Estimated by a model fitted to DFT

## monoclinic ZrO2 (space group P21/c), Hf on Zr's site next to In on Zr's site
ML-HSE06 results
remark: shallow levels aren't counted
transition level above valence band (0/-1): 0.57 eV

## monoclinic HfO2 (space group P21/c), extra, interstitial Li atom paired with interstitial Mn
ML-HSE06 results
remark: shallow levels aren't counted
thermodynamic -1/-2 level above the valence band: 5.61 eV

## BN (space group F-43m), substitutional Re on the B site with the As_N substitutional defect as its nearest neighbour
ML-predicted HSE06 results
remark: shallow levels aren't counted
0/-1 level, VBM-referenced: 4.87 eV

## 4H-SiC, N on C's site next to Te on Si's site
ML-HSE06 results
remark: shallow levels aren't counted
transition level above valence band (+3/+2): 0.92 eV

## θ-Al2O3 (space group C2/m), B occupying one Al site and Lu at a site normally held by Al side by side
ML-estimated HSE06 results
remark: shallow levels aren't counted
energy of the 0/-2 transition above the valence band top: 6.54 eV

## α-quartz SiO2, nearest-neighbour configuration of one Cu atom in an interstitial position and interstitial K
surrogate HSE06 results
remark: shallow levels aren't counted
ε(+3/+2) − E_V: 0.94 eV

## wurtzite AlN, Sn substituting for Al paired with a missing N atom
ML-estimated HSE06 results
remark: shallow levels aren't counted
transition level above valence band (0/-1): 4.55 eV

## diamond cubic Si (space group Fd-3m), one Sc atom in place of a host Si atom adjacent to substitutional Sn on the Si site
ML-estimated HSE06 results
remark: shallow levels aren't counted
ε(+1/0) referenced to the valence band edge: 0.28 eV

## sinoite (Si2N2O), O_N substitution paired with a K atom at an interstitial site
ML-predicted HSE06 results
remark: shallow levels aren't counted
0/-2 ionization level above the VBM: 5.27 eV

## wurtzite GaN, nearest-neighbor pair of a gallium atom at an interstitial site and chlorine replacing a nitrogen atom
surrogate HSE06 results
remark: shallow levels aren't counted
ε(+1/0) − E_V: 3.14 eV

## bulk 2H-MoS2, P on S's site next to interstitial Ni
estimated HSE06 results
remark: shallow levels aren't counted
transition level above valence band (0/-1): 1.19 eV

## zircon, ZrSiO4, C_Zr-Sn_Zr complex
surrogate HSE06 results
remark: shallow levels aren't counted
location of ε(+2/+1) above the valence band edge: 0.22 eV

## diamond, O-on-C substitution adjacent to N at an interstitial site
ML-HSE06 results
remark: shallow levels aren't counted
transition level above valence band (0/-1): 3.89 eV

## bixbyite Y2O3, Mg on Y's site next to Mn on Y's site
ML-HSE06 results
remark: shallow levels aren't counted
-2/-3 charge-state transition energy above the VBM: 5.5 eV

## crystalline InGaZnO4, with Ga and Zn ordered in rows, Sr at an In site beside substitutional Al on the Zn sublattice
estimated HSE06 results
remark: shallow levels aren't counted
thermodynamic +1/0 level above the valence band: 0.18 eV

## zircon-type hafnium(IV) silicate, substitutional potassium impurity at the silicon site complexed with a vanadium interstitial defect
ML-HSE06 results
remark: shallow levels aren't counted
transition level above valence band (+2/+1): 1.58 eV

## C-type Sc2O3, B on Sc's site next to interstitial Be
ML-estimated HSE06 results
remark: shallow levels aren't counted
transition level above valence band (+2/0): 4.22 eV

## bixbyite In2O3, Lu_In substitutional defect with Fe occupying one In site as its nearest neighbour
estimated HSE06 results
remark: shallow levels aren't counted
energy of the +1/0 transition above the valence band top: 0.57 eV

## beta-Si3N4 (space group P63/m), nearest-neighbor pair of a Se atom occupying a N site and N replacing a Si atom
ML-estimated HSE06 results
remark: shallow levels aren't counted
energy of the 0/-1 transition above the valence band top: 2.92 eV

## beta-Ga2O3 (space group C2/m), I at a site normally held by O next to O at an interstitial site
ML-predicted HSE06 results
remark: shallow levels aren't counted
ε(+2/+1) referenced to the valence band edge: 1.03 eV

## CaF2 (space group Fm-3m), O occupying one F site as a nearest neighbour of one Co atom in an interstitial position
surrogate HSE06 results
remark: shallow levels aren't counted
transition level above valence band (+2/+1): 3.1 eV

## zinc-blende ZnSe, W on the Zn site next to a Zn atom at an interstitial site
ML-predicted HSE06 results
remark: shallow levels aren't counted
+1/0 level, VBM-referenced: 2 eV

## zinc-blende InP, Ga_P-Ni_i pair
estimated HSE06 results
remark: shallow levels aren't counted
0/-1 level relative to the VBM: 1.01 eV

## rutile SnO2 (space group P42/mnm), substitutional Ta on the Sn site adjacent to one Ca atom in place of a host Sn atom
ML-HSE06 results
remark: shallow levels aren't counted
ε(+1/0) − E_V: 0.46 eV